{"compound": "Ca₂(PO₄)₂·H₂O", "space_group": "C2", "method": "ML-DFT (r2SCAN)", "predicted band gap [eV]": 6.24}
{"compound": "ordered InTe₀.₅Se₂.₅", "space_group": "P1̄", "method": "ML-r²SCAN+rVV10", "predicted band gap [eV]": 0.79}
{"compound": "SnSbF", "space_group": "P3̄m1", "method": "ML-r²SCAN+rVV10", "predicted band gap [eV]": 0.00}
{"compound": "Mo₅Cr₄Fe", "space_group": "P4/mmm", "method": "ML-DFT (r2SCAN)", "predicted band gap [eV]": 0.00}